Approximate values: calculated results with some random noise added.

The approximate hybrid DFT (HSE06) number for the migration barrier (in all three dimensions) of interstitial silver diffusion in ordered zincblende SiGe (charge state +1) is about 0.2 eV.
Modelling Ga on Si's site next to interstitial H in α-quartz SiO2 (P3221) with approximate hybrid DFT (HSE06), one finds that the binding energy (positive if they attract) (between neutral defects) is about 6.24 eV.
Question: For a film of orthorhombic Sr2Si(100) on cubic InSb(110), what is the conduction offset (film less substrate) in approximate r²SCAN+rVV10 with HSE06 band edges? Answer: 0.80 eV.
Approximate r²SCAN+rVV10 with HSE06 band edges predicts the conduction offset (film less substrate) for a film of orthorhombic InS(010) on tetragonal Sm2O2Te(101) (remark: 4f levels left out) to be -1.87 eV.
The approximate dielectric-dependent hybrid+SOC hole barrier from the first layer into the second for the β-Ga1.5In0.5O3/β-Al0.5In0.25Ga1.25O3 heterojunction, pseudomorphic on β-In0.5Ga1.5O3(010) (remark: this method failed a lab check: barrier for holes) is about -0.18 eV.
With approximate DFT (r2SCAN), the lowest energy found relative to the nearest pair (charge +1, 4.37 Å apart) for the germanium–gallium complex (GeAl–GaAl) in 2H-AlN is about 0.06 eV.
Q: What is the approximate hybrid DFT (HSE06) binding energy (positive if they attract) (between neutral defects) for the hydrogen–silicon complex (H_i–Si_C) in cubic diamond (C) (remark: Si_C–H_i(0) is lower with its parts further apart)? A: about -0.42 eV.
In the case of bismuth substituted for arsenic at the interface of In0.5Al0.5As grown on In0.5Ga0.5As(001) (0.72 × 10¹⁴ atoms per square centimeter), the segregation energy (from the interior of In0.5Al0.5As) from approximate DFT (r2SCAN) is about -0.26 eV.
This section concerns interstitial molybdenum diffusion in orthorhombic YF3 (charge state +2, unpaired electrons: 2), whose migration barrier (along [0 1 0]) in approximate DFT (r2SCAN) is about 2.53 eV.
In the approximate hybrid DFT (HSE06) description of Sb_Ge or Sb_Si at the Si0.5Ge0.5/Ge(001) heterointerface (1.55 × 10¹⁴ atoms per square centimeter) (remark: the alloy is an ordered stand-in), the segregation energy (from the interior of Ge) is -0.14 eV.
